formula, space group, functional, effective mass of conduction electrons within the a–b plane [m_0]
KMn2AsO6, R3, ML-r2SCAN+U, 3
K6Na9Mo5Br2Cl3O20, P4/nmm, ML-r²SCAN, 6
Dy2NiTiO6, "R-3, no. 148", ML-r2SCAN+U, 6
NaV3(WO4)2(OH)6, "R-3m, no. 166", ML-r2SCAN+U, 6
RaGa(BO3)H2, "P63/m, no. 176", ML-r²SCAN, 0.5
Ba5Nd8Mn4O21, I4/m, ML-r²SCAN, 3
TlGdSe2, R-3m, ML-r2SCAN+rVV10, 1.1
KHgInF6, "P-31c, no. 163", ML-r²SCAN, 0.7
Gd5Al3Br12, "R-3c, no. 167", ML-r2SCAN+rVV10, 23
SiMoSeS3, "P3m1, no. 156", ML-r2SCAN+rVV10, 0.5
Fr3Ca2MgCl9, "P-3m1, no. 164", ML-r2SCAN+rVV10, 0.4
ScNbF6, "R-3, no. 148", ML-r²SCAN, 5
Rb2NpBr2Cl4, "I4/mmm, no. 139", ML-r2SCAN+rVV10, 12
Se8H2Cu2O6, "R-3, no. 148", ML-r2SCAN+rVV10, 2.2
LiCa3PO6, R-3c, ML-r²SCAN, 0.7
CaAl12Si4O27, "P-3, no. 147", ML-r²SCAN, 0.5
LiBiCd2F8, "I422, no. 97", ML-r²SCAN, 1.5
ordered TlSe0.75S0.25, "P3m1, no. 156", ML-r²SCAN, 0.3
SrMg2(PO4)2, "P-3m1, no. 164", ML-r²SCAN, 0.5
Mg2CoCl6, "P-31m, no. 162", ML-r2SCAN+rVV10, 22
Ca2AuO2Br, "R-3m, no. 166", ML-r²SCAN, 0.7
ErCrTeO6, "P-31c, no. 163", ML-r2SCAN+U, 0.8
Na2WSe4, "P-42m, no. 111", ML-r2SCAN+rVV10, 1.3
SbGaS3, "P-31m, no. 162", ML-r2SCAN+rVV10, 0.4
NaYMgCl6, "P-31c, no. 163", ML-r2SCAN+rVV10, 3
PaClS2, "R3m, no. 160", ML-r2SCAN+rVV10, 9
Ba12Sc14O33, I-4, ML-r²SCAN, 1.4
Sb2Te2S, "R-3m, no. 166", ML-r2SCAN+rVV10, 0.10
CuRuF6, "R-3, no. 148", ML-r²SCAN, 5
Ba3InSe4Br, I4/mcm, ML-r2SCAN+rVV10, 0.5
SrCaLaTaO6, "P42/nnm, no. 134", ML-r²SCAN, 1.0
CdAu2F8, "I-4, no. 82", ML-r²SCAN, 5